Approximate values from a learned model for real and hypothetical materials (not calculations).

| Compound | Method | Remark | Schottky barrier to the conduction band [eV] |
|---|---|---|---|
| Cu(111)–1L TiS3 interface | ML-r2SCAN+rVV10 with HSE06 band edges | this method failed a lab check | 0.2 |
| Sn(101)–1L PtSe2 interface | ML-r2SCAN+rVV10 with HSE06 band edges | this method failed a lab check | 0.7 |
| NiTe2–1L GaSe interface | ML-r2SCAN+rVV10 with HSE06 band edges | this method failed a lab check | 1.2 |
| monolayer arsenene on W(100) | ML-r2SCAN+rVV10 with HSE06 band edges | this method failed a lab check | 1.2 |